ML-DFT (r2SCAN) predicts that monoclinic BiAsSe3 (C2/m) has a static k value of 68. ML-r²SCANh gives tetragonal K2CdZrO4 (I-42m) a static k value of 8.1. ML-r²SCANh gives Na3Np2NbN6 (P-1) a static k value of 27.2. ML-DFT (r2SCAN) predicts that orthorhombic Sr2AlPaS6 (Pnn2) has a static k value of 14.4. ML-r²SCAN and r²SCAN+rVV10 gives monoclinic Al2In4S9 (P21/m) a static k value of 14.3. ML-r²SCAN and r²SCAN+rVV10 gives orthorhombic C38H30CuN4O4 (Cmc21) a static k value of 3.81. ML-r²SCAN+rVV10 and HSE06 gives OsCl4 (P2/c) a static k value of 5.74. ML-HSEsol predicts that orthorhombic AgAu4Cl3Br2 (C2221) has a static k value of 5.47. ML-DFT (r2SCAN) gives orthorhombic rubidium tetrafluorobromate (Immm) a static k value of 6.33. ML-HSEsol predicts that tetragonal Ga4GeS4 (I-4) has a static k value of 10.3. ML-r²SCAN and r²SCAN+rVV10 gives trigonal BiIr3S6 (P-31c) a static k value of 26.3. ML-r²SCAN+U and HSE06 predicts that monoclinic CuGaAlO4 (P21) has a static k value of 9.9. ML-r²SCAN+U and HSE06 gives orthorhombic Rb2LiMoF6 (Pbcm) a static k value of 7.1. ML-PBEsol+U predicts that monoclinic KMn2FeO6 (C2/m) has a static k value of 12.2. ML-DFT (r2SCAN) gives tetragonal SbMgO2Br (P4mm) a static k value of 12.9. ML-DFT (r2SCAN) gives monoclinic CsZnCdTeS2 (C2/c) a static k value of 9.8. ML-r²SCAN+U and HSE06 predicts that rhombohedral iron(III) fluoride (R-3c) has a static k value of 8.2. ML-r²SCAN and r²SCAN+rVV10 predicts that orthorhombic La2Pd2S5 (Cmcm) has a static k value of 21.1. ML-r²SCANh predicts that BaThN2 (Pnnm) has a static k value of 46.5. ML-DFT (r2SCAN) gives triclinic NaCaLaF6 (P-1) a static k value of 10.1. ML-r²SCAN and r²SCAN+rVV10 predicts that orthorhombic Y3InSe6 (Cmc21) has a static k value of 14.1. ML-r²SCAN+U and PBEsol+U gives monoclinic Li2MnS3 (C2/m) a static k value of 27.7. ML-r²SCAN and r²SCAN+rVV10 gives orthorhombic GaAlS3 (Cmc21) a static k value of 9.7. ML-DFT (r2SCAN) gives orthorhombic BaY2Zr2TiO10 (Pnma) a static k value of 23.2.